Machine-learning estimates, not calculations

According to estimated r2SCAN+rVV10, P63/mcm Hf5Ge3(10-10) on Pnma YF3(010) (remark: this method failed a lab check: work of separation) has a work of interfacial separation of 1.2 J m⁻².